Learned estimates of DFT results for materials that may not exist

[ML-DFT (r2SCAN)] SrMnOSe (space group P21/m): effective mass (holes) = 4.1 m_e
[ML-r²SCAN+rVV10] C19H16N2O2 (space group P-1): effective mass (holes) = 9.2 m_e
[ML-r²SCAN+rVV10] AsHgPSr₂ (space group No. 36): effective mass (holes) = 0.38 m_e
[ML-DFT (r2SCAN)] ilmenite-type KO₃Sb: effective mass (holes) = 10.5 m_e
[ML-r²SCAN+rVV10] K2SbBr5 (space group C2): effective mass (holes) = 1.25 m_e
[ML-DFT (r2SCAN)] BBe₂FS₃ (space group No. 186): effective mass (holes) = 0.80 m_e
[ML-r²SCAN+rVV10] B₈CdCl₂Cu₂₈H₂₈ (space group No. 2): effective mass (holes) = 3.2 m_e
[ML-r²SCAN+rVV10] H₁₈I₄Mn₆N₂Pd (space group No. 2): effective mass (holes) = 4.2 m_e
[ML-r²SCAN+rVV10] Br₃Cl₂H₁₀In₅ (space group No. 5): effective mass (holes) = 0.99 m_e
[ML-DFT (r2SCAN)] As₂H₇Si₂ (space group No. 147): effective mass (holes) = 1.38 m_e
[ML-r²SCAN, averaged at 300 K, over all directions] K2LaYTiCr3O15 (space group Cmcm): average hole effective mass = 4.8 m_e
[ML-DFT (r2SCAN)] BiLuO₃ (space group No. 12): effective mass (holes) = 2.43 m_e
[ML-DFT (r2SCAN)] CaO₅Te₂ (space group No. 133): effective mass (holes) = 2.23 m_e
[ML-r²SCAN+rVV10] InK₄NaS₄ (space group No. 160): effective mass (holes) = 4.8 m_e
[ML-r²SCAN+rVV10] F₆Ge₉H₉PSe₄Si₃ (space group No. 4): effective mass (holes) = 1.10 m_e
[ML-HSE06 with spin-orbit coupling where it matters, averaged at 300 K, over all directions] H₃₀K₄Po₂Rb₆Te₃ (space group No. 225): ⟨m_h*⟩ (HSE06) = 3.02 m_e
[ML-r²SCAN+U] Ag₄Cd₂F₁₅MnSr₂ (space group No. 19): effective mass (holes) = 10.2 m_e
[ML-DFT (r2SCAN)] Cs₂O₆TeTh (space group No. 225): effective mass (holes) = 2.59 m_e
[ML-r²SCAN+rVV10] Al₂As₄InTl (space group No. 148): effective mass (holes) = 0.50 m_e
[ML-r²SCAN+rVV10] Lu(OH)2Br (space group P21/m): effective mass (holes) = 1.23 m_e
[ML-DFT (r2SCAN)] Sr6CaHf(AlSe3)6 (space group R-3): effective mass (holes) = 2.80 m_e
[ML-DFT (r2SCAN)] CaInNbO₅ (space group No. 15): effective mass (holes) = 3.19 m_e
[ML-DFT (r2SCAN)] Al₄GaO₁₆Sc₅Zn (space group No. 11): effective mass (holes) = 3.3 m_e
[ML-DFT (r2SCAN)] InK₄O₆Sb (space group No. 156): effective mass (holes) = 8.0 m_e
[ML-r²SCAN+rVV10] UFe6Co2Sb8P12 (space group P1): effective mass (holes) = 2.46 m_e
[an ML model of a calculation of effective masses (r²SCAN on HSE06's structure, without spin-orbit coupling)] weberite O₇Sb₂Sr₂: average hole effective mass = 2.17 m_e
[ML-r²SCAN+rVV10] CaCdCl₆Mg (space group No. 163): effective mass (holes) = 4.0 m_e
[ML-DFT (r2SCAN)] CaF₈Li₂Pd (space group No. 82): effective mass (holes) = 14.0 m_e
[ML-DFT (r2SCAN)] B₂NbO₆Rb (space group No. 31): effective mass (holes) = 3.10 m_e
[ML-DFT (r2SCAN)] Bi₂Li₄Sr (space group No. 166): effective mass (holes) = 0.34 m_e
[ML-r²SCAN+U] Ca₂ClCoO₃ (space group No. 11): effective mass (holes) = 1.70 m_e
[ML-DFT (r2SCAN)] Ca2AlVO6 (space group C2/m): effective mass (holes) = 1.87 m_e